Formula; Symmetry; Case; Theory; Remark; Result
RbInS₃; #14; Ni interstitial (Niᵢ), growth conditions most conducive to defect formation; ML-r2SCAN with HSE06 band edges; further charges may be stable; formation energy with Fermi level in mid gap 1.1 eV
LaPO4; I41/a; La on P's site, in the growth that favours it most; ML-r2SCAN with HSE06 band edges; further charges may be stable; formation energy with Fermi level in mid gap 2.8 eV
Sr2BiVO6; I4/m; Bi on V's site, in the growth that favours it most; ML-r2SCAN with HSE06 band edges; further charges may be stable; formation energy with Fermi level in mid gap 0.9 eV
SrP3; C2/m; interstitial H, in the growth that favours it most; ML-r2SCAN with HSE06 band edges; further charges may be stable; formation energy with Fermi level in mid gap 1.2 eV
barium orthosilicate (Ba₂SiO₄); #55; Co interstitial (Coᵢ), growth conditions most conducive to defect formation; ML-r2SCAN with HSE06 band edges; further charges may be stable; formation energy with Fermi level in mid gap 2.1 eV
barium digermanate (BaGe₂O₅); #64; Co dopant on a Ge site (CoGe), growth conditions most conducive to defect formation; ML-r2SCAN with HSE06 band edges; further charges may be stable; formation energy with Fermi level in mid gap 0.8 eV
MgZnCdSe₂S; #2; Li dopant on a Zn site (LiZn), growth conditions most conducive to defect formation; ML-r2SCAN+rVV10 with HSE06 band edges; further charges may be stable; formation energy with Fermi level in mid gap 0.2 eV
CdBe₂Se₃; #43; H interstitial (Hᵢ); an ML model of the study of a defect (r2SCAN, against HSE06's band edges); further charges may be stable; defect's formation energy in mid-gap, under the growth that favours it 2.0 eV
Li₅Ba₆Cu₅CdGe₄Si₂S₂₄; #1; Cl dopant on a S site (ClS); an ML model of the study of a defect (r2SCAN, against HSE06's band edges); further charges may be stable; defect's formation energy in mid-gap, under the growth that favours it 1.2 eV
magnesium metagermanate (MgGeO₃); #148; F dopant on an O site (FO), growth conditions most conducive to defect formation; ML-r2SCAN with HSE06 band edges; further charges may be stable; formation energy with Fermi level in mid gap 0.4 eV
lanthanum tantalate (LaTaO₄); #30; Zr dopant on a La site (ZrLa); an ML model of the study of a defect (r2SCAN, against HSE06's band edges); further charges may be stable; defect's formation energy in mid-gap, under the growth that favours it -0.7 eV
GaAl₄P₅; #44; Sm dopant on a Ga site (SmGa), growth conditions most conducive to defect formation; ML-r2SCAN with HSE06 band edges; further charges may be stable; formation energy with Fermi level in mid gap 2.4 eV
Cd₅OS₄; #119; N dopant on a S site (NS), growth conditions most conducive to defect formation; ML-r2SCAN with HSE06 band edges; further charges may be stable; formation energy with Fermi level in mid gap 3.3 eV
Ag2CdSiS4; Pmn21; interstitial H; an ML model of the study of a defect (r2SCAN, against HSE06's band edges); further charges may be stable; defect's formation energy in mid-gap, under the growth that favours it 1.5 eV
BaZn5Sn3O12; I4/mcm; Zn on Ba's site, in the growth that favours it most; ML-r2SCAN with HSE06 band edges; further charges may be stable; formation energy with Fermi level in mid gap 1.8 eV
BeCN₂; #122; H interstitial (Hᵢ), growth conditions most conducive to defect formation; ML-r2SCAN with HSE06 band edges; further charges may be stable; formation energy with Fermi level in mid gap 2.2 eV